Please note that all values here are machine-learned estimates of the indicated method's results, not actual calculations or measurements. Some random noise has been added.

We report the surrogate HSE06 hybrid DFT E<sub>b</sub> (isolated defects minus complex) for neutral pair from neutral constituents for O on Ge's site next to interstitial Hf in diamond-cubic Ge (Fd-3m) as 2.9 eV.
Our surrogate HSE06 hybrid DFT estimate of the binding energy (energy released on pairing) for neutral defects for C on Ge's site next to Pt on Ge's site in diamond-cubic Ge (Fd-3m) is about 0.3 eV.
If surrogate HSE06 hybrid DFT is used for a vacancy with four P on neighbouring lattice sites in diamond cubic elemental silicon after capturing Cr at an interstitial site, the resulting incremental binding energy (separate cluster and interstitial minus the combined complex, all neutral) is about 2.2 eV.
The surrogate HSE06 hybrid DFT data give the capture energy (drop in energy on adding one neutral interstitial to the neutral cluster) for Si-I containing interstitial N attached to a vacancy decorated with two In on adjacent substitutional sites as about 4.1 eV.
For a substitutional Fe atom next to the vanadium interstitial in Ge, surrogate HSE06 hybrid DFT gives the E_bind for neutral pair from neutral constituents (positive if bound) as 2.5 eV.
The value we adopt for the surrogate HSE06 hybrid DFT trap binding energy (last interstitial only, all species neutral, positive if trapped) of an extra Ta atom between lattice sites trapped by a dopant-vacancy complex of composition Bi3V in diamond cubic elemental silicon (#227) is 1.5 eV.
Estimated Eb (positive = bound) for neutral defects for Bi on Si's site next to In on Si's site in diamond cubic Si (Fd-3m) (surrogate HSE06 hybrid DFT): 1.6 eV.
At the surrogate HSE06 hybrid DFT level, the binding energy (positive if they attract) (between neutral defects) for Fe on Ge's site next to interstitial Ni in diamond-cubic Ge (Fd-3m) is about 1.70 eV.
System: the defect in silicon-I made by adding Cu at an interstitial site to a single C4V defect; functional: surrogate HSE06 hybrid DFT; sequential binding energy (energy with which the preformed neutral cluster holds one further neutral interstitial): about 2.60 eV.
System: Co$_{\mathrm{Si}}$-Sc$_{\mathrm{i}}$ in zinc blende Si$_{0.5}$Ge$_{0.5}$ (compositionally ordered alloy); functional: surrogate HSE06 hybrid DFT; binding energy (positive if they attract) (between neutral defects): 1.8 eV.
The surrogate HSE06 hybrid DFT prediction for the complex binding energy for neutral defects (positive if bound) of an iron–sulfur defect pair (Feᵢ–S_Si) in zinc blende Si₀.₅Ge₀.₅ (F4̄3m, #216, long-range-ordered alloy) is 0.8 eV.
Modelling a dopant-vacancy complex of composition Mg4V in Si-I after capturing interstitial Al with surrogate HSE06 hybrid DFT, one finds that the trap binding energy (last interstitial only, all species neutral, positive if trapped) is about 3.9 eV.
